Machine-learning estimates, not calculations

HfO2 (space group Pca21), Na on Hf's site next to interstitial H
functional: surrogate HSE
binding energy of the complex for E_F = E_v + E_g/2 (energy released on pairing): 1.16 eV

4H-silicon carbide, complex of antisite Si on the C sublattice and vanadium at an interstitial site
functional: ML-predicted HSE
binding energy of the complex for p-type limit, E_F = E_v (energy released on pairing): 1.05 eV